Values estimated by a neural network.

Hf$_{6}$RuPb$_{2}$ (P-62m, no. 189)
functional: ML-r²SCAN
max. atomic moment: 0.12 μB

Sc$_{2}$Mn$_{2}$V$_{11}$C$_{3}$N$_{6}$ (P3m1, no. 156)
functional: ML-r²SCAN
E(lowest non-FM order) − E(FM): -75 meV per magnetic atom

Sr2LaNi (P4mm)
functional: ML-r²SCAN
rms Fermi velocity ⟨v_F²⟩^(1/2): 3.3 ×10⁵ m/s

Ba5FeBi2 (Pbam)
functional: ML-r2SCAN+rVV10
N(E$_{F}$): 0.26 per eV per atom